Machine-learning estimates, not calculations

crystal, functional, remark, work of separation [J/m²]
Fm-3m ThN(100)/Cmcm ZrSi(111) stack, estimated r²SCAN+rVV10, -, 1.8
I4/mcm Mo5Ge3(110)/Pnma BaSi2O5(100) stack, estimated r²SCAN+rVV10, this method failed a lab check: work of separation, 0.4
Im-3m W(111) on R-3m YOF(01-12), estimated r²SCAN+rVV10, this method failed a lab check: work of separation, 1.4
P2_13 CoSi(111)/Pm-3m ZrIr3(111) stack, estimated r²SCAN+rVV10, -, 4.3
I-43d Y2C3(110)/P6/mmm ThIr5(10-10) stack, estimated r²SCAN+rVV10, -, 3.6
Fm-3m Ag(110)/I4/mcm CuAl2(101) stack, estimated r²SCAN+rVV10, -, 2
Pm-3m MgAg(100)/I4/mmm Ca2ZnN2(001) stack, estimated r²SCAN+rVV10, this method failed a lab check: work of separation, 1
P-3m1 CaMg2As2(0001)/Fm-3m NaF(100) stack, estimated r²SCAN+rVV10, -, 0.5
C222_1 Y3TaO7(010)/Pbcm TlF(100) stack, estimated r²SCAN+rVV10, -, 0.6
P6/mmm SrPd5(10-10)/Pnma PdGe(111) stack, estimated r²SCAN+rVV10, -, 3.5
F-43m ZnSe(100) on Fm-3m LiF(100), estimated r²SCAN+rVV10, -, 0.4
P4/nmm LaSF(001)/C2/c V2Se9(110) stack, estimated r²SCAN+rVV10, -, 0.4
P63/mmc La(0001) on R-3m RbTmO2(10-14), estimated r²SCAN+rVV10, this method failed a lab check: work of separation, 1.3
Cmcm HfSi2(021)/Pm-3m TmAu(110) stack, estimated r²SCAN+rVV10, -, 2.5
Fd-3m YRh2(110) on Pnma Ni2Ge(100), estimated r²SCAN+rVV10, -, 3.4
P6_3/mmc Ho(10-11)/P6_3/mmc Ti2GaC(0001) stack, estimated r²SCAN+rVV10, -, 3.1
Pm-3m Ti3AlC(111)/Fm-3m NaBr(110) stack, estimated r²SCAN+rVV10, this method failed a lab check: work of separation, 0.8
F-43m BP(111)A/R-3m Ca2Pt3O8(0001) stack, estimated r²SCAN+rVV10, -, 2.9
Pm-3m TiRu(100)/Pm-3m NdCd(100) stack, estimated r²SCAN+rVV10, -, 3.6
Cmcm HfTe5(010)/I4/mmm VNi3(001) stack, estimated r²SCAN+rVV10, -, 1.7
P6_3/mmc Ru(10-11)/P6_3mc BeO(0001)A stack, estimated r²SCAN+rVV10, this method failed a lab check: work of separation, 2.1
Ni(001)/Si-terminated La2SiO5(010) (X1 oxyorthosilicate structure) stack, estimated r²SCAN+rVV10, this method failed a lab check: a work of adhesion's change between two substrates, 1.2
Pnma NdBO3(100)/P4_2/mbc SeO2(100) stack, estimated r²SCAN+rVV10, -, 0.7
P-6m2 WC(10-10)/I4_1/amd Mo2N(101) stack, estimated r²SCAN+rVV10, -, 5.3
P4/mbm YB4(001)/Fm-3m Pt(100) stack, estimated r²SCAN+rVV10, -, 4.7
P-6m2 WC(11-20) on Fm-3m Cu(111), estimated r²SCAN+rVV10, -, 3.5
Sn(100) on YAlO3(001) (orthorhombic perovskite structure), estimated r²SCAN+rVV10, this method failed a lab check: a work of adhesion's change between two substrates, 0.6
Cmcm ScSi(001)/F-43m BeSe(100) stack, estimated r²SCAN+rVV10, this method failed a lab check: work of separation, 1.4
Pnma Mg2SiO4(101)/Fm-3m CaF2(110) stack, estimated r²SCAN+rVV10, -, 1.6
P6/mmm HfB2(10-11)/Pm-3m NbRh3(110) stack, estimated r²SCAN+rVV10, -, 4.5
P-4m2 AlInAs2(100) [zincblende (110)] on Pna21 MgSiN2(010), estimated r²SCAN+rVV10, -, 1.2
F-43m BeS(110) on F-43m CuI(110), estimated r²SCAN+rVV10, -, 0.2